Estimates for ideal, clean interfaces

[ML-r²SCAN+rVV10] actinium (111)/MgO₂H₂ (0001) junction (remark: this method failed a lab check: work of separation): work of separation (WoS) = 0.4 J/m2
[ML-r²SCAN+rVV10] P42/mnm GeO2(100) on F-43m CuI(110): work of separation (WoS) = 0.41 J/m2
[ML-r²SCAN+rVV10] scandium dodecaboride (110)/Rb₂HgO₂ (001) junction (remark: this method failed a lab check: work of separation): work of separation (WoS) = 0.66 J/m2
[ML-r²SCAN+rVV10] ErMg (100)/Ir₃Ge₇ (100) junction: work of separation (WoS) = 3.28 J/m2
[ML-r²SCAN+rVV10] KAgO (110)/barium molybdate (101) junction: work of separation (WoS) = 0.72 J/m2
[ML-r²SCAN+rVV10] hexagonal boron nitride (0001)/lead fluorobromide (001) junction: work of separation (WoS) = 0.26 J/m2
[ML-r²SCAN+rVV10] diplatinum silicide (101)/pentatantalum trisilicide (110) junction: work of separation (WoS) = 4.19 J/m2
[ML-r²SCAN+rVV10] Hf₅Al₃N (0001)/silver (111) junction: work of separation (WoS) = 2.66 J/m2
[ML-r²SCAN+rVV10] TiRu (110)/ZrRh₃ (100) junction: work of separation (WoS) = 5.05 J/m2
[ML-r²SCAN+rVV10] nickel subsulfide (101̄1)/AlInN₂ (010) [wurtzite (10-10)] junction (remark: this method failed a lab check: work of separation): work of separation (WoS) = 1.42 J/m2
[ML-r²SCAN+rVV10] SrHg (100)/zinc pyrovanadate (021) junction (remark: this method failed a lab check: work of separation): work of separation (WoS) = 2.29 J/m2
[ML-r²SCAN+rVV10] Pm-3m VTc(100) on R-3m Bi2Se3(0001) (remark: this method failed a lab check: work of separation): work of separation (WoS) = 2.65 J/m2
[ML-r²SCAN+rVV10] MnPd (110)/platinum monogermanide (011) junction: work of separation (WoS) = 2.46 J/m2
[ML-r²SCAN+rVV10] copper dialuminide (101)/iron rhodium (100) junction: work of separation (WoS) = 3.42 J/m2
[ML-r²SCAN+rVV10] yttrium hexaboride (110)/Hf₅Ge₃ (101̄0) junction: work of separation (WoS) = 4.71 J/m2
[ML-r²SCAN+rVV10] Ta₂Se (001)/AlTi₄N₃ (0001) junction: work of separation (WoS) = 2.2 J/m2